Estimated by a model fitted to DFT

[ML-r²SCAN+rVV10] D022 NbGa3(001) deposited on B2 HoMg(100): ideal work of separation (W_sep) = 3.04 J m-2
[ML-r²SCAN+rVV10] α-Pt2Si(101) deposited on hcp Lu(0001): ideal work of separation (W_sep) = 3.91 J m-2
[ML-r²SCAN+rVV10] hexagonal YCu5(0001) deposited on rhombohedral Y2C(0001): ideal work of separation (W_sep) = 2.86 J m-2
[ML-r²SCAN+rVV10] hexagonal VB2(10-12) deposited on cubic InAs(100) (remark: this method failed a lab check: work of separation): ideal work of separation (W_sep) = 2.63 J m-2
[ML-r²SCAN+rVV10] R-3m PtCoO2(01-12) on P-31m Ta2N(10-10): ideal work of separation (W_sep) = 3.3 J m-2
[ML-r²SCAN+rVV10] Pm-3m LaMg(100) on P6/mmm TaB2(10-11): ideal work of separation (W_sep) = 2.53 J m-2
[ML-r²SCAN+rVV10] CoAl(110) on top of NaTaO3(010) (remark: this method failed a lab check: a work of adhesion's change between two substrates): separation work = 0.6 J m-2
[ML-r²SCAN+rVV10] Fm-3m Pt(111) on P21/m Pt6Si5(001): ideal work of separation (W_sep) = 4.09 J m-2
[ML-r²SCAN+rVV10] B2 HoMg(110) deposited on cubic ZrIr3(100): ideal work of separation (W_sep) = 4.42 J m-2
[ML-r²SCAN+rVV10] I4/mcm CoSn2(100) on I4/mcm Hf2Si(101): ideal work of separation (W_sep) = 2.52 J m-2
[ML-r²SCAN+rVV10] TiN(001) on top of Si-terminated W5Si3(110) (remark: this method has passed no lab check, and failed one on pairs that react): separation work = 1.4 J m-2
[ML-r²SCAN+rVV10] hexagonal Ru(10-10) deposited on orthorhombic CaTi2O4(010): ideal work of separation (W_sep) = 2.96 J m-2
[ML-r²SCAN+rVV10] Fm-3m TiC(100) on Pm-3m NdCd(100): ideal work of separation (W_sep) = 2.18 J m-2
[ML-r²SCAN+rVV10] tetragonal TiAl3(001) deposited on hexagonal Mo2GaC(0001): ideal work of separation (W_sep) = 5.03 J m-2
[ML-r²SCAN+rVV10] P63/mmc Co(0001) on P21212 Pd7Se4(010): ideal work of separation (W_sep) = 2.66 J m-2
[ML-r²SCAN+rVV10] tetragonal InGaAs2(100) [zincblende (110)] deposited on cubic GaSb(100): ideal work of separation (W_sep) = 1.06 J m-2